| Compound | Symmetry | Theory | Mean phonon frequency [cm-1] |
|---|---|---|---|
| potassium barium osmium oxide (KBaOsO4) | I4mm, No. 107 | ML-r2SCAN | 289 |
| C4H10I3NZr | P-1, No. 2 | ML-r2SCAN+rVV10 | 1027 |
| samarium manganese aluminum oxide (SmMn5Al3O14) | P-1, No. 2 | ML-r2SCAN+U | 405 |
| PbSeS | Pmm2, No. 25 | ML-r2SCAN+rVV10 | 126 |
| CaAs2O6 | P-31m, No. 162 | ML-r2SCAN | 437 |
| gallium cobalt phosphide (Ga4CoP) | P4/mcc, No. 124 | ML-r2SCAN | 171 |
| TlCd(NO2)3 | R3, No. 146 | ML-r2SCAN | 438 |
| FeAgGeAs2O9 | P-1 | ML-r2SCAN+U | 393 |
| Hf6H12N6O10Zn | P-1, No. 2 | ML-r2SCAN+rVV10 | 827 |
| Ca4AlIn3Ga4Se16 | I-4, No. 82 | ML-r2SCAN+rVV10 | 151 |
| Cs4Ti2Nb2Br12O41 | R-3 | ML-r2SCAN | 356 |
| TiSnB2O3N2 | P1, No. 1 | ML-r2SCAN | 554 |
| nickel neptunium oxide (NiNp3O6) | R-3, No. 148 | ML-r2SCAN | 274 |
| EuIn3(BO3)4 | R32, No. 155 | ML-r2SCAN+U | 503 |
| YIr3B2 | P6/mmm | ML-r2SCAN | 238 |
| NaYMgMoO6 | P21, No. 4 | ML-r2SCAN | 360 |
| CoMnSbO6 | P312, No. 149 | ML-r2SCAN+U | 436 |
| scandium mercury oxide (Sc2HgO4) | C2/m, No. 12 | ML-r2SCAN | 332 |
| Pb2NbO3(PO4) | Cm, No. 8 | ML-r2SCAN+U | 373 |
| Sr3NdAlO6 | P21/c | ML-r2SCAN | 295 |
| gallium orthoarsenate (GaAsO4) | Pnma, No. 62 | ML-r2SCAN | 421 |
| calcium hypophosphite (Ca(H2PO2)2) | Fmm2, No. 42 | ML-r2SCAN+rVV10 | 778 |
| sodium yttrium sulfide (NaYS2) | Pnma, No. 62 | ML-r2SCAN | 183 |
| lanthanum scandium selenide (La3ScSe6) | Cmc21, No. 36 | ML-r2SCAN | 129 |
| potassium bismuth tantalum oxide (KBi2TaO6) | P21/c, No. 14 | ML-r2SCAN | 284 |
| Eu2Zn(SO4)2(TeO3)2 | P-1, No. 2 | ML-r2SCAN | 412 |
| CsBSeS | P-4 | ML-r2SCAN+rVV10 | 260 |
| zinc cadmium telluride (ZnCd2Te3) | Cmc21, No. 36 | ML-r2SCAN | 108 |
| CrAl10 | Fd-3m | ML-r2SCAN | 237 |
| barium platinum titanium oxide (Ba2PtTiO6) | P21/c, No. 14 | ML-r2SCAN | 309 |
| Ga8ReSi2 | Pnma | ML-r2SCAN | 169 |
| barium thallium oxide (BaTlO2) | C2/m, No. 12 | ML-r2SCAN | 198 |